Machine-learning estimates for materials that may not exist (not calculations):

SiS2 [P21/c], C on Si's site; ML-r2SCAN+rVV10 with HSE06 band edges (remark: further charges may be stable); (0/-) level relative to the valence band maximum: 3.02 eV
La3Sc5O12 [P-1, No. 2], Pd-for-La substitution; ML-HSE06 (remark: further charges may be stable); (0/-) level relative to the valence band maximum: 1.83 eV
Cu2BeSiSe4 [Pc, No. 7], Be vacancy; ML-r2SCAN with HSE06 band edges (remark: further charges may be stable); (0/-) level relative to the valence band maximum: 0.13 eV
Ba2Ge [Pnma, No. 62], K-for-Ba substitution; ML-DD-RSH-CAM (remark: further charges may be stable); (0/-) level relative to the valence band maximum: 0.00 eV